Source of all values: a machine-learned model estimating the named method's output, not calculations or measurements. Some random noise has been added.

Note on a defect pair of a Sc interstitial defect and Al at the Ge position (Sc_i–Al_Ge) in zinc-blende Si0.5Ge0.5 (F-43m, No. 216, ordered alloy): complex binding energy for neutral defects (positive means attraction) with ML-predicted HSE is about 1.4 eV.
Using ML-predicted HSE, we find that the binding energy (positive if they attract) (between neutral defects) for the cadmium-copper pair (Cd_Si–Cu_i) in diamond cubic Si is 1.8 eV.
The binding energy (positive if they attract) (between neutral defects) for a substitutional O impurity paired with a substitutional Re impurity in diamond cubic silicon, according to ML-predicted HSE, is 2.2 eV.
Using ML-predicted HSE, we find that the association energy (> 0 is attractive) for neutral defects for a nearest-neighbor Ni_i–v_La pair in rhombohedral lanthanum aluminium oxide (R-3c) is 6.8 eV.
This section concerns the Ta(110)/orthorhombic perovskite-structured YAlO3(100) interface with 3.9 atoms of hydrogen per square nanometre (remark: not checked against measurements), whose separation energy per unit area (after relaxation, impurity kept on the side that minimizes the energy) in ML-predicted r²SCAN is 1.5 J m-2.
Method: ML-predicted HSE; property: binding energy of the complex (positive = bound) for neutral defects; structure: F_{O}-Cr_{i} in tetragonal germanium oxide; value: about 0.3 eV.
System: a C–Ag defect pair (C_Se–Ag_i) in zinc blende ZnSe (F-43m); functional: ML-predicted HSE; Eb (positive means attraction) for neutral pair from neutral constituents: 2.80 eV.
The interstitial trapping energy obtained with ML-predicted HSE for the complex formed when oxygen at an interstitial site joins the SeV cluster in Ge (remark: all defects neutral) is 1.6 eV.
ML-predicted r2SCAN+rVV10 relaxed separation energy per unit area for the Bi(0001)/Fe2P-structured Pd2Si(0001) stack with 1.2e15 atoms/cm² of boron between the layers (remark: this method has passed no lab check, and failed one on pairs that react): 0.81 J m-2.
Going by ML-predicted HSE, the complex binding energy (neutral defects, > 0 is attractive) for the Ag_{Ge}-S_{Si} associate in zinc-blende SiGe (long-range-ordered alloy) should be about 2.33 eV.
According to ML-predicted r²SCAN, the segregation energy (dopant energy at the best interface site minus that inside the semiconductor) for nitrogen substituting for Si where ZrB12 (relaxed from COD 8100741) meets Si(110) (remark: an idealized interface) equals -1.62 eV.
Modelling the (Sb_As–C_B) defect complex in cubic boron arsenide with ML-predicted HSE, one finds that the pairing energy for neutral defects (positive means attraction) is about 0.37 eV.
Going by ML-predicted r²SCAN, the solute segregation energy (energy with the dopant at its preferred interface site less that with it in the semiconductor) for the tungsten interstitial at the junction of Be5Au and Si(110) (remark: an idealized interface) should be -2.19 eV.
Note on a F<sub>i</sub>-Cl<sub>C</sub> pair in zinc-blende carborundum: binding energy E<sub>b</sub> for neutral defects (isolated defects minus complex) with ML-predicted HSE is 3.4 eV.
